Within ML-r²SCAN, a neutral In vacancy in Hf3Ni3In2Ge (space group Imm2) (In-rich) is found to have a defect formation enthalpy ΔHf of 3.21 eV.
Within ML-r2SCAN and r2SCAN+rVV10, MgGaGeAs3 (space group Pc) is found to have a static relative permittivity of 12.6.
Within ML-r²SCAN, largely disordered MgRu on a HfO2 substrate (remark: a learned potential made the glass; this method failed a lab check) is found to have an EWF of 3.74 eV.
CdV2O2Cl8 (space group P-1) was studied in ML-r2SCAN+rVV10, where its predicted Eg equals 1.99 eV.
lithium niobate-type LiTaO3 (11−20) covered by Na (110) was studied in ML-r2SCAN+rVV10 (remark: this method failed a lab check), where its interfacial cleavage energy equals 0.80 J/m².
Within ML-r2SCAN and r2SCAN+rVV10, ZnBiSbTeCl8 (space group P-1) is found to have an optical permittivity ε_opt of 4.22.
amorphous Sc49Zr45B6 oxynitride with 35% N was studied in ML-r2SCAN with HSE06's shift (remark: a learned potential made the glass; this method failed a lab check), where its predicted E_Tauc equals 3.44 eV.
the junction between InxGa1−xAs (x = 0.8125) and Al0.25Ga0.75As0.0625Sb0.9375 on a (001) GaAs0.375Sb0.625 substrate was studied in ML-HSE06+SOC (remark: this method failed a lab check), where its CBM of Al0.25Ga0.75As0.0625Sb0.9375 relative to In0.8125Ga0.1875As equals 1.10 eV.
Within ML-r2SCAN+U, Sr3TiCd2Pd2O10 (space group P-1) is found to have a static relative permittivity of 23.5.
Within ML-r²SCAN, Zn2GeSnN4 (space group I-4) is found to have a static relative permittivity of 11.3.
the junction between InxGa1−xSb (x = 0.5) and InxGa1−xAs (x = 0.75) on a (001) GaAs0.875Sb0.125 substrate was studied in ML-HSE06+SOC (remark: this method failed a lab check), where its CBM of In0.75Ga0.25As relative to In0.5Ga0.5Sb equals -0.48 eV.
Within ML-r²SCAN, S dissolved in Au at 750 K is found to have a ΔG_seg at grain boundaries of -0.65 eV.
Within ML-r2SCAN+rVV10, B-type pentoxide-type Ta2O5 (111) covered by Ru (0001) (remark: this method failed a lab check) is found to have an interfacial cleavage energy of 1.50 J/m².
cubic NbN (100) on orthorhombic Ag3PSe4 (010) was studied in ML-r2SCAN+rVV10 (remark: this method failed a lab check), where its work of separation (WoS) equals 1.09 J/m².
amorphous SiO2/HfO2 with a mixed-oxide dipole layer (50% Al, 50% Po) was studied in ML-r²SCAN (remark: a learned potential made the glass; this method failed a lab check; the HfO2 is largely crystalline), where its change in threshold voltage equals -0.600 V.
GaP/In0.375Ga0.625As on GaP(001) was studied in ML-HSE06+SOC (remark: this method failed a lab check), where its CBM of In0.375Ga0.625As relative to GaP equals -0.48 eV.